Rough figures, taken from calculations and perturbed at random.

Q: What is the approximate PBE0 (3+/5+) transition level above the valence band for the V_O–N_O pair in rhombohedral perovskite lanthanum aluminate (remark: N_O–v_O(+5) may not be converged)? A: 1.35 eV.
For the Si_Zr–Ge_Zr pair in baddeleyite (zirconia), the (2−/0) transition level above the valence band expected from approximate DFT (r2SCAN) is 2.81 eV.
The approximate hybrid DFT (HSE06) value of the (3−/2−) triple acceptor level above the valence band for Hf on Y's site next to a vacancy of O in cubic Y2O3 (Ia-3) (remark: at or just beyond a band edge in HSE06) is 5.59 eV.
In this work, the (1−/0) acceptor level above the valence band for O vacancy in Si2N2O (Cmc21) at the approximate hybrid DFT (HSE06) level is 5.93 eV.
Method: approximate DFT (r2SCAN); property: (2−/0) transition level above the valence band; structure: Ga on Zr's site next to La on Zr's site in monoclinic ZrO2 (P21/c) (remark: the host may rearrange around Ga_Zr–La_Zr(0)); value: 0.59 eV.
Turning to the V_Ge–P_Ge pair in germanium-I, the approximate hybrid DFT (HSE06) (1−/0) acceptor level above the valence band amounts to about 0.10 eV.
We report the approximate hybrid DFT (HSE06) (0/1+) donor level above the valence band for the O_i–Al_Ga pair in monoclinic gallium oxide as 1.44 eV.
The approximate DFT (r2SCAN) functional places the (2−/1−) double acceptor level above the valence band for the V_O–Mg_Hf pair in m-hafnium oxide at 4.17 eV.
